CeCo4B4-type erbium rhodium boride by ML-r²SCAN → volume 11.5 Å³/atom
ScIn4 (space group Imma) by ML-r²SCAN → rms electron group velocity at E_F 6.59 ×10⁵ m/s